Sr2ZnTe3 (Pnma), Zn_Te by ML-r2SCAN with HSE06 band edges (remark: further charges may be stable) => (0/-) CTL above the VBM 1.6 eV
Al2AsP (R3m), P vacancy by ML-r2SCAN with HSE06 band edges (remark: further charges may be stable) => (0/-) CTL above the VBM 1.4 eV
ordered GaAs0.5P0.5 (R3m), Mg_Ga by ML-r2SCAN with HSE06 band edges (remark: further charges may be stable) => (0/-) CTL above the VBM 0.0 eV
BaSi7N10 (Pc), Pr_Ba by ML-HSE06 (remark: further charges may be stable; 4f levels left out) => (0/-) CTL above the VBM 4.5 eV
Cu3VSe4 (P-43m), N_Se by ML-r2SCAN with HSE06 band edges (remark: further charges may be stable) => (0/-) CTL above the VBM 0.4 eV
MgSe2O5 (Pbcn), N_O by ML-HSE06 (remark: further charges may be stable) => (0/-) CTL above the VBM 1.2 eV
InSe (P63/mmc), N_Se by ML-DD-RSH-CAM (remark: further charges may be stable) => (0/-) CTL above the VBM 0.7 eV
Cd2Lu2O5 (P-1), Li on Cd's site by ML-HSE06 (remark: further charges may be stable) => (0/-) CTL above the VBM 0.6 eV